Approximate values from a learned model for materials that may not exist

Calculations on Ag1 Bi2 Ga1 Te5 (Cmc2_1) with ML-r2SCAN+rVV10 yield an electron effective mass of 0.26 m_0.